| formula | symmetry | system | method | result |
|---|---|---|---|---|
| NaAsI4 | C2/m | (100) surface | ML-r2SCAN+rVV10 | IP 6.32 eV |
| Ga3In | Pm-3m | - | ML-PBEsol | bulk resistivity at room temperature 8.9 μΩ-cm |